{"compound": "germanium/SiGe (Ge content 87.5%) heterojunction, strained to GaSb (110)", "method": "ML-HSE06 with spin–orbit coupling", "estimated Eg(first layer) [eV]": 0.09}
{"compound": "In0.5Al0.0625Ga0.4375As/MgSSe (Se content 75%) heterojunction, strained to InP (001)", "method": "ML-HSE06 with spin–orbit coupling", "estimated Eg(first layer) [eV]": 0.7}
{"compound": "In0.4375Ga0.5625P0.4375Sb0.5625/In0.5625Ga0.4375P0.375Sb0.625 on In0.5Al0.5As(001)", "method": "ML-HSE06 with spin–orbit coupling", "estimated Eg(first layer) [eV]": 0.7}
{"compound": "MgSSe (Se content 68.75%)/In0.1875Al0.3125Ga0.5As0.875Sb0.125 heterojunction, strained to GaAs (001)", "method": "ML-HSE06 with spin–orbit coupling", "estimated Eg(first layer) [eV]": 3.5}
{"compound": "zinc telluride/CdSSe (Se content 81.25%) heterojunction, strained to Zn0.5625Cd0.4375Te (110)", "method": "ML-HSE06 with spin–orbit coupling", "estimated Eg(first layer) [eV]": 1.6}
{"compound": "In0.625Ga0.375As/In0.1875Al0.3125Ga0.5As on Al0.625Ga0.375As(110)", "method": "ML-HSE06 with spin–orbit coupling", "estimated Eg(first layer) [eV]": 0.6}
{"compound": "InGaAs (In content 25%)/In0.125Al0.75Ga0.125P0.8125Sb0.1875 heterojunction, strained to InAs (001)", "method": "ML-HSE06 with spin–orbit coupling", "estimated Eg(first layer) [eV]": 0.27}
{"compound": "GaAs0.125Sb0.875/Al0.875Ga0.125Sb on Si0.5Ge0.5(001)", "method": "ML-HSE06 with spin–orbit coupling", "estimated Eg(first layer) [eV]": 0.47}